CoPd in contact with a-ZrO₂ by ML-r2SCAN (remark: a learned potential made the glass) => unrelaxed work of separation 1.3 J/m²
single-layer InSe in contact with NiSi₂(111) by ML-r2SCAN+rVV10 => unrelaxed work of separation 0.3 J/m²
hexagonal YIn₂N₃ in P6₃/mcm by ML-r2SCAN => mean linear thermal expansion at 300 K 6 ppm/K
SrGa₂Si₂O₈ feldspar, chromium at the gallium position by ML-HSE06 (remark: further charges may be stable) => transition level above valence band (0/-1) 4.6 eV